Machine-learning estimates, not calculations

Formula  Functional  Work of separation W_sep [J m⁻²]
P6/mmm TaB2(10-11) on P63/mmc NiAs(10-10)  ML-r2SCAN+rVV10  1.79
CaGeN2(001) (I-42d)/BiO2(100) (C2/c)  ML-r2SCAN+rVV10  2.05